Machine-learning estimates, not calculations

hexagonal Ti(0001) on cubic LaRu2(110) | ML-estimated r2SCAN+rVV10 | W_sep 4.71 J m⁻²
P-3m1 Mg3Sb2(0001) on P4/nmm LaOF(101) | ML-estimated r2SCAN+rVV10 | W_sep 1.01 J m⁻²
Pm-3m YB6(110) on Imma MgB7(010) | ML-estimated r2SCAN+rVV10 (remark: this method failed a lab check: work of separation) | W_sep 3.04 J m⁻²
tetragonal ZrAl3(001) on trigonal Pr2O2Se(01-11) | ML-estimated r2SCAN+rVV10 (remark: this method failed a lab check: work of separation) | W_sep 1.33 J m⁻²